Machine-learning estimates, not calculations

- polar orthorhombic hafnium oxide (Pca21), aluminum on the hafnium site complexed with the fluorine interstitial: estimated DFT-HSE06 (remark: shallow levels aren't counted) (0/2−) thermodynamic transition level above the valence band edge 1.79 eV
- ordered Hf0.5Zr0.5O2 (Pc), silver on the hafnium site complexed with scandium on the hafnium site, compositionally ordered alloy: ML-predicted DFT-HSE06 E_bind for Ag(Hf)× + Sc(Hf)′ -> (Ag(Hf)-Sc(Hf))′ (positive if bound) 0.56 eV
- rutile titanium dioxide, beryllium on the titanium site complexed with the beryllium interstitial: ML-estimated DFT-HSE06 E_bind for neutral pair from neutral constituents (positive if bound) 5.99 eV
- rocksalt magnesium oxide (Fm-3m), diffusion of interstitial manganese, q=+3: ML-DFT-r2SCAN migration barrier 1.16 eV
- beta-Si3N4 (P63/m), Al on Si's site next to Sc on Si's site: ML-DFT-HSE06 (remark: shallow levels aren't counted) (−/2−) thermodynamic transition level above the valence band edge 1.56 eV
- diamond cubic Si (Fd-3m), interstitial Be next to interstitial Cr: ML-DFT-HSE06 E_bind for p-type limit, EF = Ev (positive if bound) -0.24 eV
- 4H-SiC (P63mc), S on Si's site next to interstitial O: estimated DFT-HSE06 (remark: shallow levels aren't counted) (2+/0) thermodynamic transition level above the valence band edge 1.19 eV
- bixbyite In2O3 (Ia-3), Be on In's site next to interstitial Cr: ML-DFT-HSE06 E_bind for Be(In)′ + Cr(i)••• -> (Be(In)-Cr(i))•• (positive if bound) 2.48 eV
- wurtzite gallium nitride (P63mc), chromium interstitial complexed with the hydrogen interstitial: estimated DFT-HSE06 E_bind for p-type limit, EF = Ev (positive if bound) -1.16 eV
- alpha-alumina, calcium on the aluminum site complexed with iron on the aluminum site: ML-DFT-HSE06 (remark: shallow levels aren't counted) (0/−) thermodynamic transition level above the valence band edge 1.76 eV
- molybdenite (molybdenum disulfide) (P63/mmc), iron on the molybdenum site complexed with magnesium on the molybdenum site: ML-DFT-HSE06 E_bind for Fe(Mo)× + Mg(Mo)× -> (Fe(Mo)-Mg(Mo))× (positive if bound) 0.25 eV
- h-BN (P63/mmc), Ca on B's site next to interstitial Be: surrogate DFT-HSE06 E_bind for neutral pair from neutral constituents (positive if bound) 3.91 eV
- diamond-cubic Ge (Fd-3m), Ga on Ge's site next to vanadium (V, which isn't a vacancy) on Ge's site: estimated DFT-HSE06 E_bind for EF = Ev + Eg/2 (positive if bound) 0.5 eV
- zinc-blende ZnS (F-43m), C on S's site next to a vacancy of S: ML-DFT-HSE06 E_bind for C(S)× + V(S)•• -> (C(S)-V(S))•• (positive if bound) 0.49 eV
- LiTaO3 (R3c), Ni migration by the interstitial mechanism, rhombohedral, charge +1: estimated DFT-r2SCAN migration barrier 1.31 eV
- tetragonal zirconia (P42/nmc), diffusion of interstitial ruthenium, q=+4: ML-predicted DFT-r2SCAN migration barrier 2.79 eV